Zr₂Ag₂Al in Cmmm, no. 65
functional: ML-r2SCAN meta-GGA
predicted energy gap: 0.0 eV

YGeOSb in P1̄, no. 2
functional: ML-r2SCAN meta-GGA
formation energy per atom: -1.7 eV/atom

Li₂CeSe₃ in C2/m, no. 12
functional: ML-r2SCAN and PBEsol+U
ε(0): 26

AgCd₂TmSe₄ in Cm, no. 8
functional: ML-HSE06 hybrid DFT
remark: 4f levels left out
predicted energy gap: 1.5 eV

RbTl₃Mn₂Cl₉ in P3̄m1, no. 164
functional: ML-HSE06 hybrid DFT
predicted energy gap: 0.0 eV

RbAuNpS₃ in Cmcm, no. 63, temp. 300 K
functional: ML-r2SCAN meta-GGA
κL (isotopically pure): 1.9 W m⁻¹ K⁻¹

β-AlₓIn₁₋ₓGaO₃ (x = 0.75)/β-(AlₓGa₁₋ₓ)₂O₃ (x = 0.625) heterojunction on a (001) β-Al₁.₂₅Lu₀.₇₅O₃ substrate
functional: an ML model of a dielectric-dependent hybrid+SOC
remark: this method failed a lab check
valence band discontinuity ΔEv (positive if higher in β-Al₀.₇₅In₀.₂₅GaO₃): 0.2 eV

interface between largely disordered GaPt and a-SiO₂
functional: ML-r2SCAN meta-GGA
remark: a learned potential made the glass; this method failed a lab check
metal gate effective work function: 4.3 eV

Fm-3m ZrN(100) on Pnma BaCO3(100), fit 2
functional: ML-r2SCAN+rVV10 with HSE06 band edges
remark: this method failed a lab check
Schottky barrier Φn: 1.1 eV

groutite (manganese oxyhydroxide)
functional: ML-PBEsol+U
ε(0): 11

NbP(101)/AlInN₂(010) [wurtzite (10-10)] junction
functional: ML-r2SCAN+rVV10
remark: this method failed a lab check
work of separation: 2.4 J/m²

Fe₂RuGaC in P4/mmm, no. 123, (101) face
functional: ML-r2SCAN+rVV10
electron work function: 4.6 eV

ordered Mg₀.₂₅Hg₀.₇₅S in P4̄3m, no. 215
functional: ML-r2SCAN meta-GGA
electronic part of the relative permittivity (εel): 7.2

Ca₂VN₃ in Cmc2₁, no. 36, paired V-on-Ca and Ca-on-V antisites, charge: 0
functional: ML-r2SCAN meta-GGA
energy cost of swapping two nearby atoms: 4.0 eV

Sr₅Co₂Zn in Cmmm, no. 65
functional: ML-r2SCAN meta-GGA
G-modulus: 12 GPa

Au in Fm-3m, dilute Pt solute
functional: ML-r2SCAN meta-GGA
solution energy E_sol (elemental solute reference): 0.0 eV

SiP₂ (silicon diphosphide) in Pbam, no. 55, S-on-P substitution
functional: ML-r2SCAN+rVV10 with HSE06 band edges
remark: further charges may be stable
(+/0) donor level above the valence band: 1.6 eV

a-Ga₁₄Se₈₁Si₅
functional: ML-r2SCAN+rVV10
remark: a learned potential made the glass
density ρ: 4.3 g/cm^3

HgAsSe₃ in P2₁/c, no. 14
functional: ML-r2SCAN meta-GGA
bulk modulus: 16 GPa

Co₅Pd₃ in Cmmm, no. 65
functional: ML-r2SCAN meta-GGA
free-carrier plasma frequency: 6.1 eV

Mg₃Te₂Se in Cc, no. 9, F-on-Se substitution
functional: ML-r2SCAN+rVV10 with HSE06 band edges
remark: further charges may be stable
(+/0) donor level above the valence band: 2.4 eV

InGaAs₂(001) covered by TaC
functional: ML-r2SCAN meta-GGA
interface energy E_int: 1.3 J/m²

LiTl(SeO₄)₂ in C2/m, no. 12
functional: ML-r2SCAN meta-GGA
mh*: 2.6 m_e

a-Zr₀.₆₆La₀.₂₁B₀.₁₃OxNy (N/(N+O) = 0.6)
functional: ML-r2SCAN+rVV10
remark: a learned potential made the glass
Young's modulus of elasticity: 119 GPa